Estimates for ideal, clean interfaces

Compound  Functional  Remark  Work of separation W_sep [J m⁻²]
tetragonal MoSi2(001) on a cubic Bi2Ir2O7(100) substrate  surrogate r2SCAN+rVV10  -  2.29
cubic LaB6(111) on a cubic Ni3Si(111) substrate  surrogate r2SCAN+rVV10  -  2.73
P6/mmm YSi2(10-11) on P31c Si3N4(10-10)  surrogate r2SCAN+rVV10  this method failed a lab check: work of separation  1.86
hexagonal NaO(10-10) on a tetragonal RbN3(100) substrate  surrogate r2SCAN+rVV10  -  0.95
tetragonal Ti5Si4(100) on a hexagonal NiSb(0001) substrate  surrogate r2SCAN+rVV10  -  3.88
I41/amd Sn(100) on P2/c ScNbO4(010)  surrogate r2SCAN+rVV10  this method failed a lab check: work of separation  0.45
hexagonal WC(11-20) on a GaSe(0001) [P-6m2] substrate  surrogate r2SCAN+rVV10  this method failed a lab check: work of separation  0.76
hexagonal Ti3AlC2(0001) on a cubic Nb(110) substrate  surrogate r2SCAN+rVV10  -  4.28
orthorhombic FeAl6(111) on a trigonal TiTe2(0001) substrate  surrogate r2SCAN+rVV10  -  0.74
tetragonal NbIr(101) on an orthorhombic TlAgTe(001) substrate  surrogate r2SCAN+rVV10  this method failed a lab check: work of separation  1.87
Al3Sc(111)–brookite-structured TiO2(110) interface  surrogate r2SCAN+rVV10  this method failed a lab check: a work of adhesion's change between two substrates  1.6
cubic ErMg(110) on a rhombohedral KHoS2(10-14) substrate  surrogate r2SCAN+rVV10  this method failed a lab check: work of separation  1.31